Q: What does ML-DFT-r2SCAN give for Mg5Ga12Cu2Mo5 (R-3m)?
A: The G-modulus is 65 GPa.

Q: What does ML-DFT-r2SCAN give for Ga3AlHf2Ca10 (Cmcm, #63)?
A: The formation energy per atom is -0.2 eV per atom.

Q: What does ML-r2SCAN with HSE06 band edges give for a F atom occupying a S lattice site in ZnGa2S4 (zinc gallium sulfide) (I-4, #82) (optimal growth conditions for forming the defect) (remark: further charges may be stable)?
A: The formation energy (E_F = E_g/2) is 1.2 eV.

Q: What does ML-DFT-r2SCAN give for Cu2Ga8Ta (C2/m, #12)?
A: The formation energy per atom is 0.0 eV per atom.

Task: estimate the ML-r2SCAN+U and HSE06 result for Gd3FeS6 (Cmc21).
Answer: static dielectric constant ε_0 13

Q: What does ML-r2SCAN+rVV10 give for a CoAl(110)/GaN(10−10) stack (remark: this method failed a lab check)?
A: The work of separation W_sep is 2.2 J m⁻².

Task: estimate the ML-DFT-r2SCAN result for an Al5Ag2Mg4(001) slab (P2/m, #10).
Answer: E_surf 0.8 J m⁻²

Task: estimate the ML-DFT-r2SCAN result for ZrPt3 in contact with β-Ga2O3(010).
Answer: interfacial energy γ 1.1 J m⁻²

Q: What does ML-DFT-HSE06 give for C16H13N3O2 (P-1, #2)?
A: The ε_∞ is 3.1.

Q: What does ML-r2SCAN with hybrid band edges give for a-Be0.8Hf0.2Te1.2 on GaN (remark: a learned potential made the glass; this method failed a lab check)?
A: The conduction-edge offset (Be0.8Hf0.2Te1.2 minus GaN) is 1.3 eV.

Task: estimate the ML-RPBE result for the (010) face of CoAl (cobalt monoaluminide) (C2/m, #12).
Answer: hydrogen adsorption energy calculated with the RPBE functional -0.5 eV

Task: estimate the ML-HSE06 on a learned potential's paths result for Al vacancy (V_Al) diffusion in AlGaN2 (C2/m, #12) (ion charge: 3, path: the easiest).
Answer: diffusion energy barrier 2.1 eV

Task: estimate the ML-DFT-r2SCAN result for a-Fe55Ir35Ta10 (remark: a learned potential made the glass; the modulus is about 15% above a fully relaxed glass's).
Answer: Young's modulus 157 GPa

Task: estimate the ML-r2SCAN+rVV10 result for amorphous Sb32As34Se28S6 (remark: a learned potential made the glass).
Answer: E_form 0.0 eV per atom

Task: estimate the ML-DFT-r2SCAN result for crystalline AuMo/a-ZrO2 (remark: a learned potential made the glass).
Answer: unrelaxed work of separation 2.0 J m⁻²

Q: What does ML-DFT-r2SCAN give for Ba3YNi2As4Au2 (P-6m2, #187)?
A: The plasma frequency is 2.9 eV.

Q: What does ML-DFT-r2SCAN give for the (0001) surface of Li6ScAs3 (R-3m)?
A: The E_vac − E_VBM is 3.0 eV.

Task: estimate the ML-r2SCAN+rVV10 with HSE06 band edges result for a Fm-3m ScS(100)/Pnma Li3PO4(101) stack, coincidence cell 2 (remark: this method failed a lab check).
Answer: electron injection barrier 2.3 eV

Q: What does ML-r2SCAN with HSE06 band edges give for TaSi2 in contact with Ge(111) (remark: this method failed a lab check)?
A: The electron injection barrier is 0.6 eV.

Task: estimate the ML-DFT-r2SCAN result for crystalline Mo3Ta/a-ZrO2, with 4.5 interfacial O atoms per nm² (remark: a learned potential made the glass; this method failed a lab check).
Answer: Φ_m,eff 4.1 eV

Task: estimate the ML-DFT-r2SCAN result for ZrMgBi2O6 (R3, #146).
Answer: static dielectric constant ε_0 36

Task: estimate the ML-DFT-r2SCAN result for BaONaBr (Pnma, #62).
Answer: G-modulus 16 GPa

Task: estimate the ML-DFT-HSE06 result for a CdNaSb(011) slab (Pbca, #61) (from the bulk band edges).
Answer: E_vac − E_VBM 3.5 eV

Q: What does ML-r2SCAN+rVV10 give for dilute-limit Sn incorporation in Co (cobalt metal) (P63/mmc, #194)?
A: The solution energy relative to the elemental solute is 0.7 eV.